Machine-learning estimates, not calculations

When substitutional S on the O site paired with a Cr interstitial (S_O–Cr_i) in θ-Al2O3 (space group C2/m) is calculated with estimated hybrid DFT (HSE06), the complex binding energy for S_O[0] + Cr_i[-] → (S_O-Cr_i)[-] (positive means attraction) is 0.55 eV. We ran ML-estimated hybrid DFT (HSE06) on substitutional Nb on the Al site paired with substitutional S on the As site (Nb_Al–S_As) in cubic AlAs and found that its complex binding energy for Nb_Al[-] + S_As[+] → (Nb_Al-S_As)[0] (positive means attraction) is 0.89 eV. We ran ML-hybrid DFT (HSE06) on substitutional Na on the Ga site paired with a Fe interstitial (Na_Ga–Fe_i) in CuAu-I ordered In0.5Ga0.5As (alloy with ordered site occupancy) and found that its complex binding energy for Na_Ga[2-] + Fe_i[+] → (Na_Ga-Fe_i)[-] (positive means attraction) is 0.87 eV. We ran ML-hybrid DFT (HSE06) on Ge at a substitutional site paired with Pt at a substitutional site (Ge_Si–Pt_Si) in diamond cubic Si and found that its complex binding energy for Ge_Si[0] + Pt_Si[0] → (Ge_Si-Pt_Si)[0] (positive means attraction) is 0.1 eV. We ran estimated hybrid DFT (HSE06) on antisite O on the Zn sublattice paired with the Zn self-interstitial (O_Zn–Zn_i) in wurtzite ZnO and found that its complex binding energy for O_Zn[2-] + Zn_i[2+] → (O_Zn-Zn_i)[0] (positive means attraction) is 4.55 eV. When substitutional Ca on the Hf site paired with a N interstitial (Ca_Hf–N_i) in m-HfO2 is calculated with ML-predicted hybrid DFT (HSE06), the complex binding energy for Ca_Hf[2-] + N_i[3+] → (Ca_Hf-N_i)[+] (positive means attraction) is 2.37 eV. When substitutional F on the Si site paired with a Fe interstitial (F_Si–Fe_i) in zincblende Si0.5Ge0.5 (alloy with ordered site occupancy) is calculated with estimated hybrid DFT (HSE06), the complex binding energy for neutral defects (positive means attraction) is 1.14 eV. We ran estimated hybrid DFT (HSE06) on substitutional Ta on the Ge site paired with the Ge vacancy (Ta_Ge–V_Ge) in rutile GeO2 and found that its complex binding energy for Ta_Ge[+] + V_Ge[4-] → (Ta_Ge-V_Ge)[3-] (positive means attraction) is 2.48 eV. When substitutional Ca on the Ga site paired with substitutional N on the P site (Ca_Ga–N_P) in zincblende GaP is calculated with estimated hybrid DFT (HSE06), the complex binding energy for neutral defects (positive means attraction) is 0.77 eV. When substitutional Mo on the Ga site paired with substitutional Zn on the Ga site (Mo_Ga–Zn_Ga) in beta-Ga2O3 (space group C2/m) is calculated with ML-predicted hybrid DFT (HSE06), the complex binding energy for n-type limit, EF = Ec (positive means attraction) is 0.05 eV. We ran surrogate hybrid DFT (HSE06) on substitutional Hf on the Ga site paired with substitutional Nb on the Ga site (Hf_Ga–Nb_Ga) in zincblende GaAs (space group F-43m) and found that its complex binding energy for neutral defects (positive means attraction) is 0.17 eV. When Sc on Be's site next to W on Be's site in wurtzite BeO (space group P63mc) is calculated with ML-predicted hybrid DFT (HSE06), the complex binding energy for Sc_Be[-] + W_Be[0] → (Sc_Be-W_Be)[-] (positive means attraction) is 2.56 eV. When Ti on Ge's site next to interstitial Fe in diamond-cubic Ge (space group Fd-3m) is calculated with ML-predicted hybrid DFT (HSE06), the complex binding energy for p-type limit, EF = Ev (positive means attraction) is 0.3 eV. When antisite As on the B sublattice paired with a vanadium interstitial in cubic BAs (space group F-43m) is calculated with ML-hybrid DFT (HSE06), the complex binding energy for neutral defects (positive means attraction) is 1.02 eV. When substitutional Ag on the In site paired with a F interstitial (Ag_In–F_i) in ZnGaInO4 (space group P2/m) (alloy with ordered site occupancy) is calculated with estimated hybrid DFT (HSE06), the complex binding energy for Ag_In[2-] + F_i[-] → (Ag_In-F_i)[3-] (positive means attraction) is -0.44 eV. We ran ML-predicted hybrid DFT (HSE06) on substitutional Mn on the Sc site paired with a Li interstitial (Mn_Sc–Li_i) in cubic Sc2O3 and found that its complex binding energy for n-type limit, EF = Ec (positive means attraction) is 0.73 eV. When substitutional Cl on the N site paired with substitutional Zr on the Ga site (Cl_N–Zr_Ga) in hexagonal GaN is calculated with surrogate hybrid DFT (HSE06), the complex binding energy for Cl_N[2+] + Zr_Ga[+] → (Cl_N-Zr_Ga)[3+] (positive means attraction) is -1.06 eV. We ran surrogate hybrid DFT (HSE06) on substitutional N on the O site paired with substitutional Zn on the Si site (N_O–Zn_Si) in quartz (SiO2) (space group P3221) and found that its complex binding energy for EF = Ev + Eg/2 (positive means attraction) is 0.52 eV. When As on O's site next to a vacancy of Sr in tetragonal SrTiO3 (space group I4/mcm) is calculated with ML-hybrid DFT (HSE06), the complex binding energy for Fermi level at the host's own trapped hole's level (positive means attraction) is 1.87 eV. When substitutional F on the O site paired with a Be interstitial (F_O–Be_i) in sinoite (Si2N2O) is calculated with surrogate hybrid DFT (HSE06), the complex binding energy for neutral defects (positive means attraction) is 2.16 eV. When substitutional C on the O site paired with a Be interstitial (C_O–Be_i) in ordered Hf0.5Zr0.5O2 (space group Pc) (alloy with ordered site occupancy) is calculated with ML-hybrid DFT (HSE06), the complex binding energy for C_O[2-] + Be_i[0] → (C_O-Be_i)[2-] (positive means attraction) is 0.66 eV. When a vacancy of C next to interstitial F in 4H-SiC (space group P63mc) is calculated with ML-estimated hybrid DFT (HSE06), the complex binding energy for V_C[2+] + F_i[-] → (V_C-F_i)[+] (positive means attraction) is 2.82 eV. We ran ML-hybrid DFT (HSE06) on substitutional Cl on the S site paired with substitutional Mg on the W site (Cl_S–Mg_W) in 2H-WS2 (space group P63/mmc) and found that its complex binding energy for Cl_S[+] + Mg_W[2-] → (Cl_S-Mg_W)[-] (positive means attraction) is 1.82 eV. We ran ML-hybrid DFT (HSE06) on substitutional As on the N site paired with substitutional Ge on the Al site (As_N–Ge_Al) in w-AlN and found that its complex binding energy for n-type limit, EF = Ec (positive means attraction) is 0.9 eV.